Machine-learning estimates, not calculations

| Crystal | Theory | Remark | Work of separation per unit area [J m⁻²] |
|---|---|---|---|
| Cmcm NiB (010) with a P63/mmc Cr2AlC (0001) overlayer | ML-predicted r²SCAN+rVV10 | - | 4.5 |
| Imm2 Cu2GeTe3 (010) with a P21/m TaSe3 (001) overlayer | ML-predicted r²SCAN+rVV10 | - | 0.3 |
| Fm-3m RbCl (100) with a Fm-3m Cu (111) overlayer | ML-predicted r²SCAN+rVV10 | this method failed a lab check: work of separation | 0.3 |
| P63/mmc Ti2InN(0001) on R-3m YOF(0001) | ML-predicted r²SCAN+rVV10 | this method failed a lab check: work of separation | 0.9 |
| P6/mmm YB2(10-10) on Imm2 SrSi6N8(010) | ML-predicted r²SCAN+rVV10 | this method failed a lab check: work of separation | 3.2 |
| Fm-3m Pd (100) with an I4/mmm Y2BiO2 (101) overlayer | ML-predicted r²SCAN+rVV10 | - | 2.1 |
| P63/mmc PtSb(10-10) on Fd-3m LaRu2(100) | ML-predicted r²SCAN+rVV10 | - | 2.5 |
| I-42m Cu2ZnSiTe4 (110) with an I4/mcm SrS2 (112) overlayer | ML-predicted r²SCAN+rVV10 | - | 0.9 |
| P63/mcm Zr5Si3(10-10) on R3c BiFeO3(11-20) | ML-predicted r²SCAN+rVV10 | this method failed a lab check: work of separation | 4.7 |
| P21/c Co2Al9(001) on Pm-3m RuAl(110) | ML-predicted r²SCAN+rVV10 | - | 4.2 |
| Pnnm RuP2(010) on P41212 SiO2(101) | ML-predicted r²SCAN+rVV10 | - | 1.7 |
| Fd-3m MgAl2O4 (111) with a P63/mmc Hf3Al3C5 (0001) overlayer | ML-predicted r²SCAN+rVV10 | this method failed a lab check: work of separation | 2.5 |
| Pm-3m Sc3InN (110) with a Cmcm ZrSi (001) overlayer | ML-predicted r²SCAN+rVV10 | - | 2.1 |
| I4/mmm TiAl3 (112) with a Pmmn RuB2 (110) overlayer | ML-predicted r²SCAN+rVV10 | - | 3.7 |
| Pnma Sr2Ge (001) with a Cmc21 Bi2SiO5 (110) overlayer | ML-predicted r²SCAN+rVV10 | - | 1.9 |
| Fm-3m K2Te (111) with a Fm-3m Au (110) overlayer | ML-predicted r²SCAN+rVV10 | this method failed a lab check: work of separation | 0.8 |
| I4/mmm Y2BiO2(101) on P42/mnm MoO2(100) | ML-predicted r²SCAN+rVV10 | - | 1.5 |
| Pm-3m Ti3AlC(111) on P-3m1 PtSe2(0001) | ML-predicted r²SCAN+rVV10 | - | 2.1 |
| I4/mmm Ba4Sb2O (001) with a P42/mbc SeO2 (100) overlayer | ML-predicted r²SCAN+rVV10 | - | 0.8 |
| Fd-3m HfMo2 (111) with an I4/mcm CoSn2 (100) overlayer | ML-predicted r²SCAN+rVV10 | - | 3.8 |
| Fmmm Cs2P3 (001) with a Pm-3m SrTl (111) overlayer | ML-predicted r²SCAN+rVV10 | this method failed a lab check: work of separation | 0.3 |
| I4/mmm Y2BiO2 (101) with a Pm-3m HoTl (100) overlayer | ML-predicted r²SCAN+rVV10 | - | 2.3 |
| P312 SrGeTeO6(0001) on R-3m B(10-11) | ML-predicted r²SCAN+rVV10 | - | 0.6 |
| I4/mmm Na3PaF8 (110) with a Pnma GdAlO3 (100) overlayer | ML-predicted r²SCAN+rVV10 | - | 0.9 |
| Pbca HfO2(010) on Fm-3m PbSe(111) | ML-predicted r²SCAN+rVV10 | - | 0.5 |
| P-6m2 WC (10-10) with a P4/nmm ZrS (001) overlayer | ML-predicted r²SCAN+rVV10 | - | 2.8 |
| I4/mmm Ba4As2O (001) with a Fm-3m CaS (100) overlayer | ML-predicted r²SCAN+rVV10 | - | 0.5 |
| Fm-3m Ni(111) on Pnnm CuSe2(101) | ML-predicted r²SCAN+rVV10 | - | 2.4 |
| R-3m RbNdSe2 (10-14) with a P-6m2 WN (10-10) overlayer | ML-predicted r²SCAN+rVV10 | this method failed a lab check: work of separation | 0.6 |
| Pnma PtSi (011) with a Fm-3m LaS (100) overlayer | ML-predicted r²SCAN+rVV10 | - | 2 |
| P-43m Cu3NbSe4 (100) with an I4/mmm NbPd3 (001) overlayer | ML-predicted r²SCAN+rVV10 | this method failed a lab check: work of separation | 1.9 |
| R-3c LaAlO3(10-11) on P63/mmc MoTe2(0001) | ML-predicted r²SCAN+rVV10 | - | 0.3 |